Predictions of a model fitted to DFT for real and hypothetical materials.

monoclinic CrAgPd6Ta2 in C2/m, no. 12 by ML-DFT-r2SCAN → elastic constant (C12) 145 GPa
Ni5Rh2Cu in I4/mmm by ML-DFT-r2SCAN → elastic constant (C12) 169 GPa
monoclinic In5TlSe8 in C2/m, no. 12 by ML-r²SCAN+rVV10 → elastic constant (C12) 24 GPa
triclinic Al2MgBa2Si3O12 in P1, no. 1 by ML-DFT-r2SCAN → elastic constant (C12) 50 GPa
triclinic AgSi23O48 in P1, no. 1 by ML-DFT-r2SCAN → elastic constant (C12) 11 GPa
Ba3Fe2O8 in P63/mmc by ML-r²SCAN+U → elastic constant (C12) 63 GPa
trigonal TaMgPO6 in P-31c, no. 163 by ML-DFT-r2SCAN → elastic constant (C12) 146 GPa
Ir4Mg2GaGe in P4/mmm by ML-DFT-r2SCAN → elastic constant (C12) 141 GPa
tetragonal Pd2CuY3 in P4/mmm, no. 123 by ML-DFT-r2SCAN → elastic constant (C12) 66 GPa
EuY3AgHgPd4 in P-3m1 by ML-DFT-r2SCAN → elastic constant (C12) 74 GPa
monoclinic Mg3FeP4N16 in Pm, no. 6 by ML-r²SCAN+U → elastic constant (C12) 55 GPa
monoclinic Zn2BaSi2O7 in C2/c, no. 15 by ML-r²SCAN+U → elastic constant (C12) 61 GPa
orthorhombic Co15NiGe4Bi3 in Pmmn, no. 59 by ML-DFT-r2SCAN → elastic constant (C12) 73 GPa
monoclinic Pt2ZnK2O6 in C2/m, no. 12 by ML-DFT-r2SCAN → elastic constant (C12) 79 GPa
orthorhombic Ru2SrXe5F22 in Fmmm, no. 69 by ML-DFT-r2SCAN → elastic constant (C12) 12 GPa
trigonal Ga3Pd4Ca2As in P-31m, no. 162 by ML-DFT-r2SCAN → elastic constant (C12) 76 GPa
Rh2NbGa in I4/mmm by ML-DFT-r2SCAN → elastic constant (C12) 218 GPa
tetragonal AlCo4Y2Ge3 in P-4m2, no. 115 by ML-DFT-r2SCAN → elastic constant (C12) 69 GPa
triclinic MnNa6F12 in P-1, no. 2 by ML-r²SCAN+U → elastic constant (C12) 27 GPa
rhombohedral MgBa2C6O6N6 in R-3, no. 148 by ML-DFT-r2SCAN → elastic constant (C12) 69 GPa
monoclinic Ni6CuTi7BaSb4 in C2/m, no. 12 by ML-DFT-r2SCAN → elastic constant (C12) 66 GPa
NaBa3TaO6 in R-3c by ML-DFT-r2SCAN → elastic constant (C12) 62 GPa
hexagonal In3PtWDy3Ge in P6/mmm, no. 191 by ML-DFT-r2SCAN → elastic constant (C12) 66 GPa
trigonal Hg4TiZr2NaSbTe7 in P3m1, no. 156 by ML-r²SCAN+rVV10 → elastic constant (C12) 24 GPa